# Learned estimates of DFT results

ML-r2SCAN predicts that LaSi [Cmcm] has a real part ε$_1$ of the complex permittivity for 633 nm light of 5.2.